Rough figures, taken from calculations and perturbed at random

Compound & Space group & Case & Theory & Remark & Result \\
\hline
monoclinic ZrO2 & - & Ca on Zr's site next to La on Zr's site & approximate HSE06 & the host may rearrange around Ca_Zr–La_Zr(0); the host may rearrange around Ca_Zr–La_Zr(-1) & 0/-1 transition level relative to the CBM (downward) 4.59 eV \\
cubic GaAs & - & Te on the As sublattice in the first coordination shell of Si on the As sublattice & approximate HSE06 & - & equilibrium binding energy at mid-gap 0.35 eV \\
ZnSe & F-43m & Ag migration by the interstitial mechanism, zinc-blende, charge +1 & approximate HSE06 & - & diffusion barrier (in all three dimensions) 0.35 eV \\
monoclinic HfO2 & P21/c & complex of the N-on-O substitution and the C_O substitutional defect at nearest-neighbour separation & approximate HSE06 & a level of C_O–N_O may be missing & location of ε(+2/+1) above the valence band edge 3.34 eV \\